amorphous SiBNH (atomic ratio Si:B:N:H = 6:49:34:11, 2.475 g/cm3) | ML-r²SCAN+rVV10 (remark: a learned potential made the glass) | Young's modulus: 257 GPa
ScPt3/CdS(10-10) interface | ML-r2SCAN | γ_int: 0.6 J/m^2
Mg5ZnTe2O11 [I4132], Ir on Mg's site, in the growth that favours it most | ML-r²SCAN with HSE06 band edges (remark: further charges may be stable) | defect formation energy at mid-gap: 1.9 eV
Sc16Ti8AgPd3 [I4/mmm, No. 139] | ML-r2SCAN | bare plasma frequency ωpl: 1.6 eV
Mn4RhS8 [R3m, No. 160] | ML-r2SCAN | bulk modulus B0: 60 GPa
TiCu9 [C2/m] | ML-r2SCAN | bare plasma frequency ωpl: 4.0 eV
single-layer WSSe (S side down) contacted by Mo(100) | ML-r²SCAN+rVV10 | ideal work of separation (unrelaxed): 2.0 J/m^2
Ge3P4 [P-43m, No. 215] | ML-r2SCAN (remark: without LO-TO splitting) | highest Γ-point phonon frequency: 387 cm-1
BeSiN2 [Pna21, No. 33], H_i center | an ML model of the study of a defect (r²SCAN, against HSE06's band edges) (remark: further charges may be stable) | defect formation energy E_f (EF at midgap, most favorable chemical potentials): 2.8 eV
CsNaFe2Mo2S5O5 [P1, No. 1] | ML-HSE06 | predicted band gap: 2.2 eV
TlLuTe2 [R-3m, No. 166], H_i center | ML-DD-RSH-CAM (remark: further charges may be stable) | (0/1-) charge transition level above the VBM: 0.0 eV
TiAl3/CdS(0001) interface | ML-r²SCAN with HSE06 band edges (remark: this method failed a lab check) | n-type SBH: -0.3 eV
BaSbAsO6 [P312, No. 149] | ML-r2SCAN | electronic part of the relative permittivity (εel): 3.3
amorphous Te0.49Si0.27Se0.24 | ML-r²SCAN+rVV10 (remark: a learned potential made the glass) | Young's modulus: 14 GPa
amorphous silicon tantalum scandium oxynitride (Si0.84Ta0.11Sc0.05O1.476N0.369) | an ML model of a learned potential | dens.: 3.1 g/cm³
BaGa4O7 [Pmn21, No. 31], K_Ba center | ML-r²SCAN with HSE06 band edges (remark: further charges may be stable) | (0/1-) charge transition level above the VBM: 1.4 eV
RhCu2Al3 [P-3m1, No. 164] | ML-r2SCAN | bare plasma frequency ωpl: 6.1 eV
CaZr6Mn2N9 [C2, No. 5] | ML-r2SCAN | modulus of elasticity in shear: 137 GPa
Pd(001)/rock salt-type LiF(001) interface | ML-r²SCAN+rVV10 with HSE06 band edges | n-type SBH: 6.5 eV
CuRu in contact with a-SiO2 | ML-r2SCAN (remark: a learned potential made the glass) | work of separation W_sep without relaxation: 0.5 J/m^2
Pt8In3GaTaTe8 [P63/mmc, No. 194] | ML-r²SCAN+rVV10 | modulus of elasticity in shear: 36 GPa
film of KCl(100) [Fm-3m] on PbZrO3(001) [Pbam] | ML-r²SCAN+rVV10 with HSE06 band edges | valence-band offset (KCl minus PbZrO3): -1.5 eV
BeInSc2SnN5 [P21, No. 4], (001) slab | ML-r2SCAN | surface energy: 1.4 J/m^2
amorphous Co0.5Fe0.37P0.13 | ML-r2SCAN (remark: a learned potential made the glass) | dens.: 7.9 g/cm³
RhPt3Sn2 [P-4m2], (210) surface | ML-r2SCAN | surface energy: 1.4 J/m^2
amorphous Si0.52Ga0.48O1.76 | ML-r²SCAN+rVV10 (remark: a learned potential made the glass) | dens.: 3.3 g/cm³
Rb2Ag2ZrTe4 [C2/c] | ML-r²SCAN+rVV10 | conduction-band effective mass: 1.1 m₀
PtAl(100) [P213]/Sr4P2O(001) [I4/mmm] stack | ML-r²SCAN+rVV10 with HSE06 band edges (remark: this method failed a lab check) | n-type SBH: 0.7 eV
RhSbSe [P21] | ML-r2SCAN | modulus of elasticity in shear: 74 GPa
La3InN [Pm-3m, No. 221] | ML-r²SCAN, quasi-harmonic to first order | αV/3 at 300 K (r2SCAN): 9 ppm/°C
TiNb2Tc2Ga [P42/mmc, No. 131] | ML-r2SCAN | E_f: -0.4 eV atom⁻¹
Zr9Ta14Si2Ge3 [P42/n, No. 86] | ML-r2SCAN | predicted band gap: 0.0 eV